This document contains no calculations or measurements, only machine-learned estimates of what each named method would give. Some random noise has been added.

In the case of substitutional Mg at the interface of Si(110) with an overlayer of ErSi (remark: an idealized interface), the interfacial dopant segregation energy from ML-predicted r2SCAN is -2.3 eV.
For reference, the ML-predicted r2SCAN relaxed interfacial work of separation for the Ir(001)/ZrSiO4(100) (zircon structure) interface after the addition of 10.1 F atoms per square nanometre (remark: not checked against measurements) is 0.7 J/m².
[ML-predicted HSE06] The incremental interstitial binding energy for an interstitial Fe atom bound to a single In3V defect in germanium (remark: all defects neutral) is 1.7 eV.
For the work of separation after relaxation for a film of W(110) on tungsten carbide-type TaN(10-10) with 9.5 atoms/nm² of O at the interface (remark: this method has passed no lab check, and failed one on pairs that react), the ML-predicted r2SCAN+rVV10 value is 0.4 J/m².
The predicted neutral-interstitial binding energy for the O_i defect attached to a vacancy with one P on neighbouring lattice sites in Si (Fd-3m), using ML-predicted HSE06, is 2.8 eV.
Q: What is the ML-predicted HSE06 association energy (energy released on pairing, with all species neutral) for substitutional Co and an interstitial Pd atom side by side in Ge (Fd-3m)? A: 1.47 eV.
The segregation energy (best interface site versus semiconductor bulk, negative values favour pile-up) for a single F interstitial at the Hf5Ge3/SiGe(001) interface (remark: an idealized interface), according to ML-predicted r2SCAN, is -1.51 eV.
Within the ML-predicted r2SCAN+rVV10 approximation, the relaxed work of separation for the Pd(001)/M′-fergusonite-type YTaO4(010) interface with 1/4 ML of C (remark: this method failed a lab check: a work of adhesion's change between two substrates) takes the value about 0.7 J/m².
In ML-predicted HSE06, the pair binding energy associated with a defect pair in SiGe, ordered as zinc blende (the real alloy is random) with one In atom in place of a host Si atom next to substitutional Al on the Si site (remark: all defects neutral) is 0.7 eV.
Property: relaxed film-substrate work of separation; system: Re-ended ReB2(0001) (rhenium diboride structure) covered first with F at a dose of 6.9e14 cm^-2 and then with Sb(0001) (remark: this method has passed no lab check, and failed one on pairs that react); ML-predicted r2SCAN+rVV10 value: about 1.1 J/m2.
